Estimates for ideal, clean interfaces

When tetragonal V3B2(100)/trigonal CaIr2P2(0001) is calculated with estimated r2SCAN+rVV10 (remark: this method failed a lab check: work of separation), the work of separation is 4.11 J/m^2.
When monoclinic TaAs2(20-1)/tetragonal Na4OI2(001) is calculated with estimated r2SCAN+rVV10 (remark: this method failed a lab check: work of separation), the work of separation is 0.32 J/m^2.
When TaN(10-10) [P-62m]/orthorhombic CaH2(001) is calculated with estimated r2SCAN+rVV10 (remark: this method failed a lab check: work of separation), the work of separation is 1.96 J/m^2.
We ran estimated r2SCAN+rVV10 on cubic Cr(110)/rhombohedral NiS(02-21) and found that its work of separation is 3.67 J/m^2.